Machine-learning estimates, not calculations

Crystal, System, Functional, Remark, Result
α-Al2O3, Se on O's site next to Ta on Al's site, ML-predicted HSE06, shallow levels aren't counted, transition level above valence band (+4/+3) 0.78 eV
wurtzite GaN, 1NN complex of the Te-on-N substitution with Ga at an interstitial site, ML-HSE06, -, pair binding energy at total charge +2 -0.1 eV